Rough figures, taken from calculations and perturbed at random.

Applied to VH2 in contact with Si (111) (remark: this method failed its lab check), approximate r2SCAN with HSE06 band edges gives the hole barrier as 1.5 eV.
If approximate r2SCAN+rVV10 with HSE06 band edges is used for ML InSe in contact with ZrSiS (remark: this method failed a lab check: a barrier's change between two contacts, against spectra), the resulting hole barrier is 1.5 eV.
Checked the approximate HSE06 segregation energy (from the interior of Si0.75Ge0.25) for Mg in place of Ge or Si at the interface of Si0.75Ge0.25 on Si(110) (1.19×10¹⁴ per cm²) (remark: another sort of site lies lower; the alloy is an ordered stand-in) and got 0.01 eV.
The binding energy (positive if they attract) (Al_Hf(-1) + F_O(0) → Al_Hf–F_O(-1)) obtained with approximate r2SCAN for Al on Hf's site next to F on O's site in HfZrO4 (Pc, an ordered alloy) is about 0.05 eV.
For the Ge/Si(001) heterostructure with an interfacial Ge or Si atom replaced by Tl (1.69×10¹⁴ atoms/cm²), the segregation energy (from the interior of Si) expected from approximate r2SCAN is -0.55 eV.
The binding energy (positive if they attract) (Fermi level at the conduction band's bottom) that approximate HSE06 assigns to an oxygen divacancy in o-hafnia (Pca2_1) is about 0.25 eV.
At the approximate r2SCAN level, the segregation energy (from the interior of GaSb) for Se replacing Sb at the interface between InAs and the GaSb(001) substrate (1.33×10¹⁴ atoms/cm²) is about -0.18 eV.
Turning to manganese incorporated on aluminum, gallium or indium sites at the interface between In0.5Al0.5P and the In0.5Ga0.5P(001) substrate (1.55×10¹⁴ atoms/cm²), the approximate r2SCAN segregation energy (from the interior of In0.5Ga0.5P) amounts to about 0.02 eV.
The approximate HSE06 metastable transition level below conduction band (+1/0) for a vacancy of O next to a vacancy of Si in HfSiO4 (I41/amd) (remark: the host may rearrange around v_O–v_Si(+1); v_O–v_Si can rearrange into a lower defect) is about 4.61 eV.
Result for an Y vacancy defect adjacent to a substitutional Ge impurity at the Y site in cubic yttria (remark: Ge_Y–v_Y(-4) may not be converged), approximate PBE0 level, transition level above valence band (-2/-4): 4.8 eV.
The transition level above valence band (0/-1) obtained with approximate PBE0 for a substitutional N impurity at the O site adjacent to a substitutional Al impurity at the Ga site in β-gallium(III) oxide is 2.82 eV.
Approximate r2SCAN | a substitutional Sr impurity at the Zr site adjacent to a substitutional F impurity at the O site in monoclinic zirconium dioxide | lowest energy found relative to the nearest pair (charge -1, 3.75 Å apart) | 0.7 eV
Q: What is the approximate r2SCAN migration barrier (in all three dimensions) for Cl migration by the interstitial mechanism in BAs (F-43m, zinc-blende, charge -1)? A: 1.88 eV.
System: Bi in place of Ge or Si at the interface of Ge on Si(110) (1.59×10¹⁴ per cm²); functional: approximate HSE06; segregation energy (from the interior of Ge): 0.06 eV.
Within approximate r2SCAN, the segregation energy (from the interior of GaAs) for Bi in place of As at the interface of AlAs on GaAs(001) (0.78×10¹⁴ per cm²) comes to 0.00 eV.
